Sc₂AgGa₈ [P4/mmm] was studied in ML-r2SCAN+rVV10, where its estimated band gap equals 0.00 eV.
Ca7Ga3Ag5 [P4mm] was studied in ML-r2SCAN meta-GGA, where its formation energy equals -0.34 eV/atom.
Fm-3m Ni(100) on Pnma CoB(110) was studied in ML-r2SCAN+rVV10 (remark: this method failed a lab check), where its work of separation equals 4.85 J/m².
Cs₂MgF₄ [I4/mmm] was studied in ML-r2SCAN meta-GGA, where its shear modulus equals 17.9 GPa.